Estimates, from a fitted model

For each compound: ML-estimated Debye temperature θ_D [K]; ML-estimated coefficient of thermal conductivity [W/(m K)]; ML-estimated shear modulus [GPa]
Tm2.82Lu0.18N4 = 409, 3.5, 95
Sr3GdIn27Ga2Co6 = 220, 22, 32.2
Rh8Al21 = 501, 13, 82
NaC10 = 665, 90, 76
K7Tc3I19 = 113, 0.60, 5.9
BaMn2Sb2O8 = 395, 2.3, 56
Sr4Fe3SnAs6 = 263, 1.5, 31.7
ReP2 = 530, 22, 142
TiNiP = 518, 8, 99
CaRuC2 = 411, 9, 60
GdAs2Pd2 = 243, 17, 38.7
Mg3Ag20P6 = 198, 20, 27.0
Sc5Si6Rh4 (Immm, No. 71) = 439, 9, 84
CaLu2Al20Os4 = 410, 7.7, 68
Au0.79Pd0.21Se2 = 181, 1.9, 19.1
LuTaP = 292, 13, 81
KTb(WO4)2 = 317, 2.8, 38.9
FeSb2Rh6 (P-62m, No. 189) = 284, 14, 65
hafnium monosulfide = 342, 23, 88
Al3Sc0.94Ta0.06 = 589, 80, 72
Eu2CuP3 = 299, 2.5, 40.0
SrCu3Ru4O12 = 495, 6.0, 79
CrTeCl4 = 179, 1.2, 9.7
Sb3S3O2 = 222, 1.7, 19.2